# Learned estimates of DFT results for materials that may not exist (not first-principles results)

ML-r2SCAN on a learned potential's paths gives S migration by the vacancy mechanism in Ca6Ba2S (Fm-3m) (path: the easiest) an Em of 2.21 eV. ML-HSE06 on a learned potential's paths predicts that Ti migration by the interstitial mechanism in MgTi2O5 (Cmc21) (charge: 2, path: the easiest) has an Em of 1.62 eV. ML-r2SCAN on a learned potential's paths predicts that Ti vacancy (V_Ti) diffusion in TiPoO4 (C2/c, monoclinic) (ion charge: 2, path: the easiest) has an Em of 2.55 eV. ML-r2SCAN on a learned potential's paths gives interstitial Pt (Pt_i) diffusion in ZrTiSi2Pt2 (P-62m, hexagonal) (path: the easiest) an Em of 1.09 eV. ML-r2SCAN on a learned potential's paths gives Zn migration by the interstitial mechanism in ZnSe (F-43m) (charge: 2, path: the easiest) an Em of 0.55 eV. ML-HSE06 on a learned potential's paths gives Ag vacancy (V_Ag) diffusion in AgZnAlSe3 (Cm, monoclinic) (ion charge: 1, path: the easiest) an Em of 0.57 eV. ML-r2SCAN on a learned potential's paths predicts that Be migration by the interstitial mechanism in BeZn3Hg3As14 (C2/c) (charge: 2, path: the easiest) has an Em of 0.78 eV. ML-HSE06 on a learned potential's paths predicts that O vacancy (V_O) diffusion in La2O3 (lanthanum sesquioxide) (Ia-3, cubic) (ion charge: -2, path: the easiest) has an Em of 0.73 eV.